ML estimates for real and hypothetical materials:

Within ML-DD-RSH-CAM, monoclinic Li2PtSe3 (C2/c) is found to have a predicted energy gap of 1.41 eV.
Within ML-HSE06, Na(HNO3)3(NO3) (P4mm) is found to have a predicted energy gap of 5.09 eV.